Estimated by a model fitted to DFT

ML-HSE06 predicts that a complex of Re in place of one Ga atom and Ti substituting for Ga in β-Ga2O3 (remark: shallow levels aren't counted) has a location of ε(+3/+2) above the valence band edge of 2.15 eV.

estimated HSE06 gives the Ga_Si-Si_N pair in β-Si3N4 (remark: shallow levels aren't counted) a transition level above valence band (+1/0) of 1.89 eV.

ML-predicted HSE06 predicts that Fe on Hf's site next to Mg on Hf's site in ferroelectric orthorhombic HfO2 (remark: shallow levels aren't counted) has a +2/+1 level relative to the VBM of 0.49 eV.

ML-estimated HSE06 gives Li on Al's site next to Ti on Al's site in corundum (Al2O3) (remark: shallow levels aren't counted) a E(+1/0) − E_VBM of 0.82 eV.

ML-estimated HSE06 predicts that one Sr atom in place of a host Ge atom paired with one C atom in place of a host O atom at nearest-neighbour distance in rutile GeO2 [P42/mnm] (remark: shallow levels aren't counted) has a +2/0 level relative to the VBM of 2.27 eV.

ML-predicted HSE06 gives the 1NN complex of Si occupying one Y site with Nb occupying one Y site in cubic Y2O3 [Ia-3] (remark: shallow levels aren't counted) a transition level above valence band (-2/-3) of 5.6 eV.

ML-HSE06 predicts that the C_Mg-K_i pair in rock-salt MgO (remark: shallow levels aren't counted) has a transition level above valence band (-1/-2) of 5.82 eV.

ML-hybrid DFT (HSE06) predicts that Al-site Be adjacent to vanadium in an interstitial position in wurtzite AlN [P6₃mc] (remark: shallow levels aren't counted) has a (+1/0) defect level above the top of the valence band of 3.38 eV.

estimated HSE06 gives an extra Be atom between lattice sites as a nearest neighbour of one Be atom in an interstitial position in wurtzite GaN (remark: shallow levels aren't counted) a +2/+1 thermodynamic level (from VBM) of 3.04 eV.

surrogate HSE06 gives a complex of one Cu atom in an interstitial position and the O interstitial at nearest-neighbour separation in diamond cubic Si (remark: shallow levels aren't counted) a (+1/0) level measured from the valence band maximum of 1.07 eV.

surrogate HSE06 predicts that the Si_Mo-Ti_Mo complex in 2H-MoS2 (remark: shallow levels aren't counted) has a transition level above valence band (0/-1) of 0.06 eV.

surrogate HSE06 predicts that Mg on Ti's site next to interstitial Cr in rutile (TiO2) (remark: shallow levels aren't counted) has a location of ε(0/-1) above the valence band edge of 2.42 eV.

ML-HSE06 predicts that C on Sn's site next to N on O's site in rutile SnO2 [P42/mnm] (remark: shallow levels aren't counted) has an energy of the +4/+3 transition above the valence band top of 0.75 eV.

surrogate HSE06 predicts that F on C's site next to F on C's site in 4H-SiC (remark: shallow levels aren't counted) has a location of ε(+2/0) above the valence band edge of 2.15 eV.

ML-HSE06 gives Zr at a Si site next to a Be interstitial in alpha-quartz SiO2 [P3221] (remark: shallow levels aren't counted) a (+2/+1) level measured from the valence band maximum of 4.72 eV.

ML-estimated HSE06 predicts that the nearest-neighbour configuration of a single Cl interstitial and the Cl_O substitutional defect in Cu2O [Pn-3m] (remark: shallow levels aren't counted) has a location of ε(+2/+1) above the valence band edge of 0.17 eV.

estimated HSE06 gives Si substituting for N directly beside one In atom in place of a host Si atom in orthorhombic Si2N2O (remark: shallow levels aren't counted) a transition level for +2/+1 relative to the VBM of 1.43 eV.

estimated HSE06 gives a complex of Li in place of one Zn atom and an extra, interstitial Mn atom in wurtzite ZnO (remark: shallow levels aren't counted) a E(+1/0) − E_VBM of 2.22 eV.

surrogate HSE06 predicts that Ga in place of one In atom beside Ca at an In site in bixbyite In2O3 (remark: shallow levels aren't counted) has a thermodynamic charge transition level (+1/0) from the valence band of 0.42 eV.

estimated HSE06 predicts that the 1NN complex of the Fe_Ce substitutional defect with a single Ti atom replacing Ce in ceria (CeO2) (remark: shallow levels aren't counted) has an energy of the +1/0 transition above the valence band top of 1.03 eV.

ML-predicted HSE06 predicts that magnesium in place of one carbon atom beside indium replacing a carbon atom in diamond (C) (remark: shallow levels aren't counted) has a E(+1/0) − E_VBM of 0.85 eV.

estimated HSE06 predicts that the 1NN complex of the Fe_i defect with a single Li atom replacing Si in zinc-blende SiGe (an ordered alloy) (remark: shallow levels aren't counted) has a thermodynamic charge transition level (0/-1) from the valence band of 0.46 eV.

surrogate HSE06 gives an oxygen atom at an interstitial site beside lutetium at a lanthanum site in hexagonal La2O3 [P-3m1] (remark: shallow levels aren't counted) a thermodynamic +1/0 level above the valence band of 0.66 eV.

ML-HSE06 gives the nearest-neighbour configuration of an interstitial Na atom and the C_i defect in monoclinic ZrO2 (remark: shallow levels aren't counted) a ε(+2/+1) − E_V of 2.83 eV.